Approximate values from a learned model for real and hypothetical materials:

[ML-r²SCAN+rVV10] (100) BaHg2Se2Te surface (space group Cmc21, orthorhombic): ionization potential = 5.3 eV